Surrogate-model predictions

ML-r2SCAN+rVV10 predicts that cubic KBr(100)/tetragonal Y<sub>2</sub>Ge<sub>2</sub>O<sub>7</sub>(001) has a work of interfacial separation of 0.6 J/m^2.
ML-r2SCAN+rVV10 gives cubic Co<sub>2</sub>FeSi(111)/trigonal PbSb<sub>2</sub>O<sub>6</sub>(11-20) (remark: this method failed a lab check: work of separation) a work of interfacial separation of 2.8 J/m^2.
ML-r2SCAN+rVV10 predicts that hexagonal Cd(10-11)/cubic ThGe(100) has a work of interfacial separation of 1.6 J/m^2.
ML-r2SCAN+rVV10 predicts that orthorhombic K<sub>2</sub>SO<sub>4</sub>(001)/monoclinic ZrSe<sub>3</sub>(001) has a work of interfacial separation of 0.2 J/m^2.
ML-r2SCAN+rVV10 predicts that hexagonal WC(10-11)/orthorhombic Ni<sub>2</sub>Si(100) has a work of interfacial separation of 4.8 J/m^2.
ML-r2SCAN+rVV10 gives orthorhombic LaRh(111)/cubic Pd(110) a work of interfacial separation of 3.7 J/m^2.
ML-r2SCAN+rVV10 gives Au(111)/CaSnO<sub>3</sub>(001) (remark: this method failed a lab check: a work of adhesion's change between two substrates) a work of separation (WoS) of 1 J/m^2.
ML-r2SCAN+rVV10 predicts that orthorhombic Mo<sub>2</sub>C(101)/cubic Rh(111) has a work of interfacial separation of 4.6 J/m^2.
ML-r2SCAN+rVV10 predicts that P21/c Pt5Se4(001) on Pnma SrRuO3(100) has a work of interfacial separation of 1.4 J/m^2.
ML-r2SCAN+rVV10 predicts that hexagonal MoS<sub>2</sub>(0001)/orthorhombic AlInN<sub>2</sub>(010) [wurtzite (10-10)] has a work of interfacial separation of 0.6 J/m^2.
ML-r2SCAN+rVV10 gives orthorhombic Cs<sub>2</sub>P<sub>3</sub>(111)/tetragonal CuInSe<sub>2</sub>(101) a work of interfacial separation of 0.5 J/m^2.
ML-r2SCAN+rVV10 gives Pnma YAlO3(110) on Fd-3m Si(111) a work of interfacial separation of 1.6 J/m^2.
ML-r2SCAN+rVV10 gives Pnma Ir3Si4(100) on R-3m Sr3V2O8(01-12) (remark: this method failed a lab check: work of separation) a work of interfacial separation of 1.5 J/m^2.
ML-r2SCAN+rVV10 gives cubic LaPd<sub>3</sub>(100)/TiSi<sub>2</sub>(010) (Fddd) a work of interfacial separation of 3.5 J/m^2.
ML-r2SCAN+rVV10 predicts that cubic KH(100)/tetragonal Cu<sub>2</sub>S(101) has a work of interfacial separation of 0.7 J/m^2.
ML-r2SCAN+rVV10 gives tetragonal TaMoN(001)/cubic BaO(100) (remark: this method failed a lab check: work of separation) a work of interfacial separation of 1 J/m^2.
ML-r2SCAN+rVV10 predicts that orthorhombic Rb<sub>2</sub>Se<sub>3</sub>(110)/cubic NaF(100) has a work of interfacial separation of 0.2 J/m^2.
ML-r2SCAN+rVV10 predicts that tetragonal Pt<sub>2</sub>Si(100)/cubic Mg<sub>2</sub>Sn(110) (remark: this method failed a lab check: work of separation) has a work of interfacial separation of 2.3 J/m^2.
ML-r2SCAN+rVV10 gives cubic TbAs(100)/tetragonal Cu<sub>2</sub>CdSnTe<sub>4</sub>(001) (remark: this method failed a lab check: work of separation) a work of interfacial separation of 0.7 J/m^2.
ML-r2SCAN+rVV10 gives trigonal BiPO<sub>4</sub>(10-10)/cubic BaSe(100) a work of interfacial separation of 0.6 J/m^2.
ML-r2SCAN+rVV10 predicts that orthorhombic Ru<sub>4</sub>Si<sub>3</sub>(010)/orthorhombic SnWO<sub>4</sub>(010) (remark: this method failed a lab check: work of separation) has a work of interfacial separation of 1 J/m^2.
ML-r2SCAN+rVV10 gives I41/amd HfSiO4(101) on Fm-3m NaI(110) a work of interfacial separation of 1 J/m^2.
ML-r2SCAN+rVV10 gives P-421c Pd4S(100) on I41/amd TiO2(101) (remark: this method failed a lab check: work of separation) a work of interfacial separation of 1.1 J/m^2.
ML-r2SCAN+rVV10 predicts that cubic LiH(100)/tetragonal AgGaTe<sub>2</sub>(103) has a work of interfacial separation of 0.4 J/m^2.